# Machine-learning estimates for materials that may not exist (not simulated directly)

At the ML-r²SCAN+rVV10 level, C₄H₉Cl₃Sn in P2₁/m shows a splitting of the top two valence bands of 0.003 eV.
At the ML-DFT (r2SCAN) level, Sr₄BiOsV₆O₂₂ in P1 shows a splitting of the top two valence bands of 0.538 eV.
At the ML-DFT (r2SCAN) level, BaSnNb2O8 in P-3m1 shows a splitting of the top two valence bands of 0.037 eV.
At the ML-DFT (r2SCAN) level, GaSnAsO₆ in P3̄1c shows a splitting of the top two valence bands of 0.000 eV.